Estimates, from a fitted model

ML-estimated band-gap energy [electron-volts]:
CdSe0.23S0.77: 2.2
NdTl₀.₈K₁.₂As₂S₇: 2.1
CuS₄GeH₂: 2.4
RbGdCdTe3: 2.0
LiMgAs₀.₂₅P₀.₇₅: 1.9
GdV2BO8: 3.3
Cs₃NaCrCuCl₉: 2.2
La₀.₉₆Fe₀.₈Al₀.₂O₃ (#62): 2.3
SnS₁.₆Se₀.₄: 1.9
CdSe0.97S0.03: 1.7
Hg₀.₀₁Zn₀.₉₉Ga₂TeSe₃: 2.2
Co0.87Bi0.13O: 2.0
K2Ru0.05S0.95O4: 3.2
Zn₂AlGaO₅: 4.3
RbNb3(SO6)2: 3.4
Se₆W: 1.2
Ga₀.₄₇Si₀.₅₃: 0.9
Mn₂SeO (#186): 2.8
MgTi₂(AsO₅)₂: 3.2
Co₆Se₅Cl₂: 1.2
LaCr₀.₉₅Fe₀.₀₅O₃: 2.6
Eu₂B₅FO₉ (#34): 3.6
CaHg₂SeO₆: 3.1
Rb₂Ta₄O₁₁: 3.9
Na0.6Li2.4Pr2B3O9: 5.5
Se₀.₈₅S₀.₁₅: 2.0
Nb2GeTe4: 0.23
Rb2PPt3S6 (Fmmm): 1.9
K₂NaF₃: 10.5
RbSrAsS₄: 2.9
Ti₀.₉₅H₀.₀₅O₂ (#141): 3.2
Rb₁.₆Cs₀.₄CuCl₂Br₂: 1.8